Estimates, from a fitted model

For each compound: ML-estimated thermal conductivity k [W/m·K]; ML-estimated Debye temperature θ_D [K]
Fe0.62Ti0.38CoSb 6.9 349
Be0.05Zn0.95Se 7.4 280
AlAgCl4 0.472 151
Ba3Sc2SO5 (#123) 2.15 341
CaPt2S3 3.50 234
Ga3As0.8Sb0.2P2 13.5 392
ZnGa2SnAs4 (#121) 7.6 308
Mg2ScSbO6 6.7 642
Ce3Nd2Ag5Bi6Sb4 6.8 186
cadmium monochloride 1.27 160
InGeS3 1.89 225
Ge0.95Si0.05O2 12.2 424
Te0.92Se0.2In0.98P0.9 1.13 198
ZrRuSb 9.3 277
NaBiSO 1.20 230
CrTe3As 1.39 191
TiIn0.95Sb0.05Au2 (#225) 11.5 164
scandium sesquiselenide 2.88 297
KHo9Sc3BrO21 2.35 424
Ca2Ta3Fe3Bi2O17 1.89 410
RbAg5O3 (#136) 0.92 166
CuLaTe2 1.12 213
nitrogen pentachloride 1.33 162
Cu3NbS0.46Se3.54 2.45 246